Estimates, from a fitted model

Columns: ML-estimated elastic constant c11 [GPa]; ML-estimated enthalpy of formation [eV/atom]; ML-estimated T_m [K]
DySiSb3, 104 -0.52 1153
iron trialuminide, 227 -0.28 1376
Ta1.52Cu0.48, 356 0.01 2065
Hf0.9Y0.1O1.909, 384 -3.87 2491
HoMn12, 172 -0.06 1563
Ca4Rb3F11, 105 -3.81 1411
Li0.95Mn0.05, 17.0 0.02 454
W3Sb7, 188 0.06 1544
Sc11Fe4, 107 -0.14 1278
Ba0.8Sr0.2MnO3, 184 -2.58 1760
Ba2Gd4Mg3Te11, 65 -1.52 1465
Cr0.92Pd0.08 (Fm-3m), 300 0.08 1821
Fe0.63Mn0.37, 174 -0.03 1558
Co3Ge, 281 -0.13 1351
EuTi0.96Nb0.04O3, 321 -3.45 2189
HfN0.9O0.1, 524 -1.99 3282